ML estimates (not calculations).

Within ML-DFT (r2SCAN), amorphous Al58S42 oxynitride with 22% N (remark: a learned potential made the glass) is found to have a predicted energy gap including band tails of 3.39 eV.

Within ML-hybrid DFT (HSE06), amorphous Si-Al-Sc-Ta-O-N (cation ratio Si:Al:Sc:Ta = 67:16:10:7, N/(N+O) = 0.06) (remark: a learned potential made the glass) is found to have a predicted energy gap including band tails of 4.84 eV.

Within ML-DFT (r2SCAN), amorphous Al0.46Sr0.45Ge0.09Ox (remark: a learned potential made the glass) is found to have a predicted energy gap including band tails of 3.71 eV.

amorphous Si71Sr29 oxynitride with 27% N was studied in ML-hybrid DFT (HSE06) (remark: a learned potential made the glass), where its predicted energy gap including band tails equals 4.34 eV.

Within ML-r2SCAN+D3, amorphous Si–As–Sb–Se (11 at.% Si, 39 at.% As, 14 at.% Sb and 36 at.% Se) (remark: a learned potential made the glass) is found to have a predicted bandgap energy with band tails omitted of 1.50 eV.

amorphous Sb16Al5Se72S7 was studied in ML-r2SCAN+D3 (remark: a learned potential made the glass), where its predicted bandgap energy with band tails omitted equals 1.19 eV.

Within ML-hybrid DFT (HSE06), amorphous Ge–Si–S (33 at.% Ge, 15 at.% Si and 52 at.% S) (remark: a learned potential made the glass) is found to have a predicted bandgap energy with band tails omitted of 2.35 eV.

Within ML-r2SCAN+D3, amorphous Ga28Sb27S39Se6 (remark: a learned potential made the glass) is found to have a predicted bandgap energy with band tails omitted of 1.55 eV.

Within ML-hybrid DFT (HSE06), amorphous Ga68Ta32 oxynitride with 6% N (remark: a learned potential made the glass) is found to have a predicted energy gap including band tails of 4.27 eV.

amorphous Sr0.52Si0.31Sc0.09Al0.08Ox was studied in ML-DFT (r2SCAN) (remark: a learned potential made the glass), where its predicted energy gap including band tails equals 4.06 eV.

amorphous Si–As–Te (13 at.% Si, 56 at.% As and 31 at.% Te) was studied in ML-r2SCAN+D3 (remark: a learned potential made the glass), where its predicted bandgap energy with band tails omitted equals 1.21 eV.

Within ML-hybrid DFT (HSE06), amorphous Si-Al-O-N (cation ratio Si:Al = 83:17, N/(N+O) = 0.37) (remark: a learned potential made the glass) is found to have a predicted energy gap including band tails of 4.71 eV.

amorphous silicon-sulfur (25 at.% Si and 75 at.% S) was studied in ML-r2SCAN+D3 (remark: a learned potential made the glass), where its predicted bandgap energy with band tails omitted equals 2.99 eV.

Within ML-DFT (r2SCAN), amorphous Ga62Ta32Mg6 oxide (remark: a learned potential made the glass) is found to have a predicted energy gap including band tails of 3.69 eV.

Within ML-hybrid DFT (HSE06), amorphous Si-Y-Mg-O-N (cation ratio Si:Y:Mg = 69:17:14, N/(N+O) = 0.18) (remark: a learned potential made the glass) is found to have a predicted energy gap including band tails of 4.78 eV.

Within ML-DFT (r2SCAN), amorphous Si0.47Sr0.44Ta0.06Ti0.03Ox (remark: a learned potential made the glass) is found to have a predicted energy gap including band tails of 3.84 eV.

Within ML-r2SCAN+D3, amorphous silicon-sulfur (10 at.% Si and 90 at.% S) (remark: a learned potential made the glass) is found to have a predicted bandgap energy with band tails omitted of 2.62 eV.

amorphous Si0.74Al0.22Y0.04Ox was studied in ML-DFT (r2SCAN) (remark: a learned potential made the glass), where its predicted energy gap including band tails equals 4.84 eV.

Within ML-r2SCAN+D3, amorphous Ge50Si13Se27Te10 (remark: a learned potential made the glass) is found to have a predicted bandgap energy with band tails omitted of 1.27 eV.

Within ML-hybrid DFT (HSE06), amorphous Ge–As–Se–S (57 at.% Ge, 12 at.% As, 24 at.% Se and 7 at.% S) (remark: a learned potential made the glass) is found to have a predicted bandgap energy with band tails omitted of 1.58 eV.

amorphous Al0.42Sc0.41Ta0.17Ox was studied in ML-hybrid DFT (HSE06) (remark: a learned potential made the glass), where its predicted energy gap including band tails equals 5.13 eV.

Within ML-DFT (r2SCAN), amorphous As94Y6 oxynitride with 35% N (remark: a learned potential made the glass) is found to have a predicted energy gap including band tails of 2.42 eV.

amorphous Si–Te–Se (49 at.% Si, 16 at.% Te and 35 at.% Se) was studied in ML-r2SCAN+D3 (remark: a learned potential made the glass), where its predicted bandgap energy with band tails omitted equals 1.73 eV.

amorphous Al55As34La11 oxide was studied in ML-hybrid DFT (HSE06) (remark: a learned potential made the glass), where its predicted energy gap including band tails equals 5.05 eV.